Estimated by a model fitted to DFT

According to ML-HSE06, fluorine at an interstitial site complexed with beryllium at an interstitial site in o-HfO2 (Pca21) has an E_bind (isolated defects minus complex) for Be_i (q = -2) + F_i (q = -1) -> (Be_i-F_i) (q = -3) of 0.23 eV. According to ML-HSE06, a substitutional lithium impurity at the cadmium site complexed with a substitutional fluorine impurity at the tellurium site in zinc blende CdTe (F-43m) has an E_bind (isolated defects minus complex) for n-type limit, E_F = E_c of 0.63 eV. At the surrogate HSE06 level, Sc on Hf's site next to interstitial Ni in HfSiO4 (I41/amd) shows an E_bind (isolated defects minus complex) for E_F = E_v + E_g/2 of 0.71 eV. At the ML-estimated HSE06 level, a vacancy on the zinc sublattice complexed with a substitutional germanium impurity at the gallium site in GaInO4Zn (P2/m) (modeled as an ordered alloy) shows an E_bind (isolated defects minus complex) for Ge_Ga (q = +1) + V_Zn (q = -2) -> (Ge_Ga-V_Zn) (q = -1) of 0.87 eV. According to estimated HSE06, B on Si's site next to interstitial Be in zinc-blende SiGe (F-43m) (an ordered alloy) has an E_bind (isolated defects minus complex) for n-type limit, E_F = E_c of 0.27 eV. At the ML-HSE06 level, Zn on Ga's site next to interstitial Co in β-Ga2O3 (C2/m) shows an E_bind (isolated defects minus complex) for Zn_Ga (q = -1) + Co_i (q = +2) -> (Zn_Ga-Co_i) (q = +1) of 1.2 eV. According to estimated HSE06, a substitutional phosphorus impurity at the nitrogen site complexed with a substitutional manganese impurity at the gallium site in wurtzite GaN (P63mc) has an E_bind (isolated defects minus complex) for neutral pair from neutral constituents of 0.64 eV. According to ML-HSE06, vanadium at an interstitial site complexed with a substitutional titanium impurity at the silicon site in 4H-CSi (P63mc) has an E_bind (isolated defects minus complex) for p-type limit, E_F = E_v of 0.57 eV. According to ML-predicted HSE06, a vacancy on the germanium sublattice complexed with a substitutional titanium impurity at the germanium site in rutile GeO2 (P42/mnm) has an E_bind (isolated defects minus complex) for Ti_Ge (q = 0) + V_Ge (q = 0) + h⁺ -> (Ti_Ge-V_Ge) (q = +1) of 0.38 eV. At the estimated HSE06 level, a substitutional yttrium impurity at the zirconium site complexed with a substitutional carbon impurity at the oxygen site in O4SiZr (I41/amd) shows an E_bind (isolated defects minus complex) for neutral pair from neutral constituents of 3.08 eV. At the estimated HSE06 level, sodium at an interstitial site complexed with an indium substitutional in diamond-cubic Ge (Fd-3m) shows an E_bind (isolated defects minus complex) for In_Ge (q = -1) + Na_i (q = +1) -> (In_Ge-Na_i) (q = 0) of 0.42 eV. At the ML-estimated HSE06 level, nitrogen at an interstitial site complexed with a substitutional germanium impurity at the silicon site in alpha-quartz O2Si shows an E_bind (isolated defects minus complex) for Ge_Si (q = 0) + N_i (q = -1) -> (Ge_Si-N_i) (q = -1) of 0.33 eV. According to surrogate HSE06, a substitutional yttrium impurity at the titanium site complexed with a substitutional tin impurity at the titanium site in tetragonal O3SrTi has an E_bind (isolated defects minus complex) for Sn_Ti (q = 0) + Y_Ti (q = -1) -> (Sn_Ti-Y_Ti) (q = -1) of -0.2 eV. At the ML-predicted HSE06 level, a substitutional zinc impurity at the tungsten site complexed with a substitutional carbon impurity at the selenium site in 2H-Se2W (P63/mmc) shows an E_bind (isolated defects minus complex) for C_Se (q = 0) + Zn_W (q = 0) -> (C_Se-Zn_W) (q = 0) of 0.64 eV. According to ML-estimated HSE06, a substitutional carbon impurity at the oxygen site complexed with a substitutional arsenic impurity at the oxygen site in alpha-Al2O3 (R-3c) has an E_bind (isolated defects minus complex) for As_O (q = -1) + C_O (q = -1) -> (As_O-C_O) (q = -2) of 0.34 eV. At the estimated HSE06 level, lithium at an interstitial site complexed with a substitutional aluminum impurity at the tin site in rutile O2Sn shows an E_bind (isolated defects minus complex) for Al_Sn (q = 0) + Li_i (q = +1) -> (Al_Sn-Li_i) (q = +1) of 0.32 eV. According to surrogate HSE06, a substitutional zinc impurity at the lanthanum site complexed with a substitutional tin impurity at the aluminum site in rhombohedral AlLaO3 (R-3c) has an E_bind (isolated defects minus complex) for Sn_Al (q = 0) + Zn_La (q = -2) -> (Sn_Al-Zn_La) (q = -2) of 0.71 eV. At the surrogate HSE06 level, nickel at an interstitial site complexed with a manganese substitutional in Si-I shows an E_bind (isolated defects minus complex) for Mn_Si (q = -1) + Ni_i (q = 0) -> (Mn_Si-Ni_i) (q = -1) of 0.39 eV. According to ML-predicted HSE06, P on O's site next to Sn on Mg's site in MgO (Fm-3m) has an E_bind (isolated defects minus complex) for neutral pair from neutral constituents of 3.11 eV. At the ML-predicted HSE06 level, Cd on In's site next to Ta on In's site in zinc-blende InP (F-43m) shows an E_bind (isolated defects minus complex) for neutral pair from neutral constituents of 1.55 eV. According to ML-estimated HSE06, B on Si's site next to Sn on Si's site in β-Si3N4 (P63/m) has an E_bind (isolated defects minus complex) for neutral pair from neutral constituents of 0.32 eV. According to ML-predicted HSE06, a substitutional lanthanum impurity at the boron site complexed with a substitutional carbon impurity at the nitrogen site in h-BN (P63/mmc) has an E_bind (isolated defects minus complex) for C_N (q = +1) + La_B (q = +2) -> (C_N-La_B) (q = +3) of 1.96 eV. According to ML-estimated HSE06, a vacancy on the cerium sublattice complexed with a substitutional tellurium impurity at the oxygen site in cubic CeO2 has an E_bind (isolated defects minus complex) for Te_O (q = +4) + V_Ce (q = 0) -> (Te_O-V_Ce) (q = +4) of 6.53 eV. According to ML-estimated HSE06, a substitutional strontium impurity at the hafnium site complexed with a substitutional indium impurity at the zirconium site in ordered Hf0.5Zr0.5O2 (Pc) (modeled as an ordered alloy) has an E_bind (isolated defects minus complex) for In_Zr (q = 0) + Sr_Hf (q = +1) -> (In_Zr-Sr_Hf) (q = +1) of 0.55 eV.